Rough figures, taken from calculations and perturbed at random

| Crystal | System | Theory | Thermodynamic 0/-2 level above the valence band [eV] |
|---|---|---|---|
| polar orthorhombic HfO2 | one F atom in place of a host O atom directly beside the N_O substitutional defect | approximate HSE06 | 5.62 |